CuO6Ga [#139]; ML-r2SCAN; ε2^inter(1.25 eV) 5.42
RbK2YAs2O8 [#164]; ML-r2SCAN shifted to the HSE06 gap; refractive index at 589 nm 1.67